{"compound": "orthorhombic As4 Ba1 Be1 Bi1 Hf1", "space_group": "Amm2", "system": "neutral V_Hf, Hf-rich", "method": "ML-r2SCAN+rVV10", "formation energy [eV]": 4.91}
{"compound": "La(111) in contact with ZnF2(100)", "method": "ML-r2SCAN+rVV10", "remark": "this method failed a lab check", "ideal work of separation (W_sep) [J/m^2]": 2.47}
{"compound": "triclinic Hf2 N9 Sb3 Zr1(001) surface", "space_group": "P-1", "system": "from the bulk band edges", "method": "ML-DFT (r2SCAN)", "IP [eV]": 5.57}
{"compound": "monoclinic Be8 O16 V5", "space_group": "Cm", "method": "ML-r2SCAN+U", "G [GPa]": 112}
{"compound": "rhombohedral Al6 Ge3 Mn3 Si2 Te16(0001) surface", "space_group": "R-3m", "method": "ML-DFT (r2SCAN)", "E_ads(O) from r2SCAN [eV]": 0.47}
{"compound": "B2Sb6TeSe3O16", "space_group": "Pma2", "method": "ML-DFT (r2SCAN)", "effective mass of electrons [mₑ]": 1.25}
{"compound": "interface of In0.125Al0.6875Ga0.1875N with Ga0.75Al0.25N, pseudomorphic on ZnO(0001)", "method": "ML-HSE06 with spin–orbit coupling", "remark": "this method failed a lab check", "CBO (second layer relative to the first layer) [eV]": -0.16}
{"compound": "LiMgAl4Ga6O16", "space_group": "P4/mmm", "method": "ML-DFT (r2SCAN)", "ΔEf [eV/atom]": -2.49}
{"compound": "crystalline NbZrC2 on amorphous Al2O3", "method": "ML-DFT (r2SCAN)", "remark": "a learned potential made the glass; this method failed a lab check", "effective work function [eV]": 3.92}
{"compound": "amorphous germanium-arsenic-antimony-selenium (20 at.% Ge, 13 at.% As, 3 at.% Sb and 64 at.% Se)", "method": "ML-r2SCAN with HSE06's shift", "remark": "a learned potential made the glass; this method failed a lab check", "predicted Tauc gap [eV]": 1.68}
{"compound": "Sb(0001) in contact with ReB2(10−10)", "method": "ML-r2SCAN+rVV10", "remark": "this method failed a lab check", "ideal work of separation (W_sep) [J/m^2]": 1.68}
{"compound": "monoclinic P1 Se7 Sn4", "space_group": "Cm", "method": "ML-r2SCAN+rVV10", "Drude plasma frequency [eV]": 1.80}
{"compound": "monoclinic Ge1 S2", "space_group": "C2/c", "method": "ML-r2SCAN+rVV10", "average lattice thermal conductivity κL at 300 K without isotope scattering (Boltzmann transport equation, r2SCAN) [W/(m K)]": 3.6}
{"compound": "Na3Dy2RhO6", "space_group": "C2/m", "method": "ML-hybrid DFT (HSE06)", "remark": "4f levels left out", "predicted band gap [eV]": 3.96}
{"compound": "interface of CaHfO3 with BaSnO3, pseudomorphic on SrTiO3(001)", "method": "an ML model of a dielectric-dependent hybrid with spin–orbit coupling", "remark": "this method failed a lab check", "VBO (first layer relative to the second layer) [eV]": 0.36}
{"compound": "trigonal As1 Ga1 Mn1 O5", "space_group": "P3121", "system": "pair of As_Ga and Ga_As antisite defects, charge: 0", "method": "ML-DFT (r2SCAN)", "E_f (close antisite pair) [eV]": 1.69}
{"compound": "Sr3SiO5", "space_group": "P4/ncc", "system": "(100) surface", "method": "ML-r2SCAN+rVV10", "IP [eV]": 3.56}
{"compound": "a-Si-Sr-Zn-Zr-O (cation ratio Si:Sr:Zn:Zr = 45:22:19:14)", "method": "ML-r2SCAN+rVV10", "remark": "a learned potential made the glass", "E-modulus [GPa]": 74}
{"compound": "monoclinic CaAsFe4·2H2O", "space_group": "C2/c", "method": "ML-r2SCAN+rVV10", "remark": "without LO-TO splitting", "highest phonon wavenumber at q = 0 (without LO–TO splitting) [cm^-1]": 1814}
{"compound": "tetragonal In1 Pd3", "space_group": "I4/mmm", "system": "neutral V_In, In-rich", "method": "ML-DFT (r2SCAN)", "formation energy [eV]": 3.53}
{"compound": "monoclinic Al3 As4 Nb8 W1(011) surface", "space_group": "P21/c", "method": "ML-DFT (r2SCAN)", "electron work function [eV]": 4.14}
{"compound": "hexagonal As1 Bi1 Mg5 Ni2 Te1", "space_group": "P-6m2", "method": "ML-DFT (r2SCAN)", "compression modulus [GPa]": 68}
{"compound": "Sc(0001) in contact with LiNbO3(11−20)", "method": "ML-r2SCAN+rVV10", "remark": "this method failed a lab check", "ideal work of separation (W_sep) [J/m^2]": 3.38}
{"compound": "amorphous germanium-antimony-selenium (18 at.% Ge, 37 at.% Sb and 45 at.% Se)", "method": "ML-DFT (r2SCAN)", "remark": "a learned potential made the glass", "dielectric constant κ (static)": 25.4}